# Neural-network predictions for materials that may not exist

rhombohedral Fe₃AsO₆ [#146] by ML-r2SCAN+U -> mean electron effective mass 5.8 m_e
trigonal MgAl₄O₇ [#156] by ML-DFT-r2SCAN -> mean electron effective mass 0.43 m_e
tetragonal LiFeBiF₁₁ [#123] by ML-r2SCAN+U+rVV10 -> mean electron effective mass 4.1 m_e
C28H18Cl6 [P-1] by ML-r2SCAN+rVV10 -> mean electron effective mass 4.2 m_e
Tl2WSe4 [Pnma] by ML-DFT-r2SCAN -> mean electron effective mass 1.23 m_e
monoclinic Rb₅ZrInSiTe₃Se₄ [#12] by ML-r2SCAN+rVV10 -> mean electron effective mass 1.30 m_e
tetragonal YAgF₄ [#123] by ML-DFT-r2SCAN -> mean electron effective mass 0.59 m_e
Sr2Te3 [C2/c] by ML-r2SCAN+rVV10 -> mean electron effective mass 0.33 m_e